Neural-network predictions for possibly hypothetical materials:

AgGe2S7ScTi (P-1) was studied in ML-r2SCAN, where its hole mass equals 1.90 m_e.
Within ML-r2SCAN+rVV10, a neutral Te monovacancy in CdMnTe2 (P-4m2) (Te-rich) is found to have a defect formation energy of 3.19 eV.
Within ML-HSE06, Ga3Ge3InO14Si (P-1) is found to have a static permittivity of 10.9.
Within ML-r2SCAN, the amorphous SiO2/Ti interface (remark: a learned potential made the glass; this method failed a lab check) is found to have an effective work function of 3.75 eV.
the interface between Zr2Si and diamond(111) was studied in ML-r2SCAN with HSE06 band edges (remark: this method failed a lab check), where its electron barrier equals 4.05 eV.
the cubic antiperovskite AsNSr3(110) surface was studied in ML-r2SCAN, where its ionization energy equals 1.72 eV.
amorphous In0.8Ta0.2O1.7 on 4H-SiC was studied in ML-r2SCAN with hybrid band edges (remark: a learned potential made the glass; this method failed a lab check), where its electron barrier equals -1.73 eV.
Ir2SnTh2 (C2/c) was studied in ML-r2SCAN, where its bulk modulus equals 126 GPa.
AuCa2Mn2Rh3 (P4/mmm) was studied in ML-r2SCAN+rVV10, where its shear modulus equals 44.7 GPa.
Within ML-r2SCAN+U+rVV10, Bi2CoZrO6 (R3) is found to have an estimated band gap of 2.98 eV.
Within ML-r2SCAN, Li2(AlF4)F (I41/amd) is found to have a hole mass of 6.4 m_e.
Within ML-PBEsol, CSiV2 (P63/mmc) is found to have a phonon-limited resistivity at 300 K of 21.1 μΩ cm.
Within ML-r2SCAN, Ca4Ge3O16Ti3 (C2/m) is found to have an electronic permittivity by r2SCAN of 4.05.
O on the S site in GaS7SnTb3 (P63) was studied in ML-DD-RSH-CAM (remark: further charges may be stable; 4f levels left out), where its transition level above valence band (0/-1) equals 2.44 eV.
a K(110) coating on B-ended VB2(0001) was studied in ML-r2SCAN+rVV10 (remark: this method failed a lab check), where its work of separation equals 1.77 J/m².
Within ML-r2SCAN with HSE06's shift, amorphous Sb32Te35Se33 (remark: a learned potential made the glass; this method failed a lab check) is found to have an estimated Tauc gap of 0.82 eV.
Within ML-RPBE, the (110) surface of RuRhSb2 (Pmc21) is found to have an adsorption energy of S by RPBE of -0.81 eV.
S3SeSn2 (R-3m) was studied in ML-r2SCAN+rVV10, where its mean electron mass equals 0.40 m_e.
Within ML-PBEsol, Ca2IrAgC (P4mm) is found to have a shear modulus of 37.0 GPa.
Zr2Ga on SiGe(110) was studied in ML-r2SCAN with HSE06 band edges (remark: this method failed a lab check), where its electron barrier equals 0.52 eV.
Within ML-r2SCAN+rVV10, amorphous C60Ge27Nb10Ti3 oxide (remark: a learned potential made the glass) is found to have a density of 3.22 g/cm³.
Within ML-r2SCAN with HSE06 band edges, Nb on Sc's site in ScNbO3 (Pbca) (in the growth that favours it most) (remark: further charges may be stable) is found to have a formation energy with Fermi level in mid gap of 1.18 eV.
Ba3CuO6Pt (C2/c) was studied in ML-r2SCAN, where its mean electron mass equals 15.8 m_e.
the interface between TiPt8 and AlN(0001) was studied in ML-r2SCAN, where its interface energy equals 1.57 J/m².